Crystal & Symmetry & Theory & Result \\
\hline
NbAs (101) (I4$_1$md) on Sr$_2$Nb$_5$O$_9$ (001) (P4/mmm) & - & ML-r2SCAN+rVV10 & contact potential difference Φ(NbAs) − Φ(Sr$_2$Nb$_5$O$_9$) 1.99 eV \\
Bi1 In5 La6 & Immm, orthorhombic & ML-r²SCAN & interband imaginary permittivity ε″ at 1.25 eV 36.5 \\
Fe8AuP & P63/mmc & ML-r²SCAN & abs(P(E$_F$)) 43.9 % \\
SrZn3V4O12 & Pm & ML-r2SCAN+U shifted to the HSE06 gap & estimated absorption onset relative to the band gap 0.156 eV \\
BeZnS2 & P3121 & ML-r²SCAN & highest polar LO phonon frequency 608 cm⁻¹ \\
La2Ni3SnGe4 & P-4m2 & ML-r²SCAN & optical absorption per unit volume of a small spherical particle in water between 700 and 1350 nm 5.81 μm²/μm³ \\
C$_{11}$H$_{15}$Ni$_5$S & P-1, triclinic & ML-r2SCAN+rVV10 shifted to the HSE06 gap & n(589 nm) 2.40 \\
Ga4 Mo6 Pd9 Ti1 & P4/nmm, tetragonal & ML-r²SCAN & Debye-averaged speed of sound 3.10 km s⁻¹ \\
La3 N8 Nb2 Sc3 & P3m1, trigonal & ML-r²SCAN & interband imaginary permittivity ε″ at 5 eV 7.23 \\
Cl1 O9 Re1 S2 & P-1, triclinic & ML-r2SCAN+rVV10 shifted to the HSE06 gap & double refraction at long wavelengths 0.157 \\
Ba3 Ga3 Ir2 Rh5 Ru3 V1 & Fmmm, orthorhombic & ML-r²SCAN & elastic modulus 116 GPa \\
Cs3Cu2P9 & P-3m1 & ML-r²SCAN & conduction-band effective mass parallel to the ab plane 1.03 m₀ \\